Estimates, from a fitted model

For each compound: ML-estimated atomic volume [Å³]; ML-estimated enthalpy of formation [eV/atom]; ML-estimated bulk modulus [GPa]
KAg2ScSi6O15 13.91 -2.8 70
Cs2La4Si4NiH20 13.97 -0.45 31.0
Ga1.8Cu0.19Se2.81 24.2 -0.74 44.9
InZrO3F 12.33 -3.0 161
SrNiAs2O7 13.11 -1.9 72
Ca3SmInS6 (R-3c) 22.9 -2.0 59
KNbNiO4 14.17 -2.3 82
H4PbBr3N 18.79 -0.64 16.1
PbSb6H4S2 (P2_1/c, no. 14) 23.1 -0.04 24.2
YbCo5 13.66 -0.11 127
Nb2Se4O13 14.48 -1.6 30.2
CeSSi 22.3 -1.6 78
HgH10C4O2 9.70 -0.28 10.7
Ho3GaAs 24.2 -1.0 74
CsTmF4 18.34 -4.0 42.1
La0.73Ba0.27TiO3 12.74 -3.5 150
SeOTeBr2 (P21/c) 27.0 -0.56 15.0
Tl5PtCl7 29.1 -0.9 19.9
CsGaAs3H5O12 13.05 -1.5 29.9
RbLaSe2O8 15.30 -1.8 53
CaRuTeS6 22.1 -0.67 43.0
Li6Si2S6O 17.39 -1.5 41.0
LiHgH4C3Br2 (P-1) 15.29 -0.28 12.0
NdYSn3Se9 26.4 -1.0 43.0
RbAl0.8Fe0.2As2O7 14.52 -2.0 59
AgHgBrO 22.0 -0.47 38.4
La5LuCuO10 14.61 -3.4 126
PC2N3O2 16.06 -0.40 10.0
Ca2Bi2O2Se3 22.9 -1.6 48.3
Yb5Ga2As6 23.2 -1.1 75
LiC2O3N4H9S 9.81 -0.64 16.4
VCoSi5H5ClO (Fdd2, no. 43) 13.79 -0.47 45.5